Estimated by a model fitted to DFT

* HoS(100)/BiOI(001): ML-r2SCAN+rVV10 (remark: this method failed a lab check: work of separation) work of separation 0.9 J/m²
* P63/mmc Ti2InN(0001) on P63mc CdBr2(0001) [4H polytype]: ML-r2SCAN+rVV10 (remark: this method failed a lab check: work of separation) work of separation 1.8 J/m²
* Au(111)–LaB6(111) (calcium hexaboride structure) interface: ML-r2SCAN+rVV10 (remark: this method has passed no lab check, and failed one on pairs that react) work of separation 1.4 J/m²
* Sn(110)/Li3Sb(100): ML-r2SCAN+rVV10 (remark: this method failed a lab check: work of separation) work of separation 1 J/m²
* Na3P(10-10)/hexagonal CdSe(0001)A: ML-r2SCAN+rVV10 work of separation 0.7 J/m²
* InTaO4(110)/ScTaO4(110): ML-r2SCAN+rVV10 work of separation 3 J/m²
* P4/nmm ThOTe(001) on P63/mmc YCuO2(11-20): ML-r2SCAN+rVV10 work of separation 0.4 J/m²
* ScSe(100)/TiW(100) [bcc (100)]: ML-r2SCAN+rVV10 work of separation 1.9 J/m²
* P6/mmm SrPd5(11-21) on R-3m RbLaSe2(0001): ML-r2SCAN+rVV10 (remark: this method failed a lab check: work of separation) work of separation 0.5 J/m²
* In(101)–V-terminated V3Si(001) (A15 structure) interface: ML-r2SCAN+rVV10 (remark: this method has passed no lab check, and failed one on pairs that react) work of separation 2.4 J/m²
* Fm-3m Rb2O(110) on Ibam Ba2ZnAs2(010): ML-r2SCAN+rVV10 work of separation 0.6 J/m²
* Cu(110)/Pb(100): ML-r2SCAN+rVV10 work of separation 2 J/m²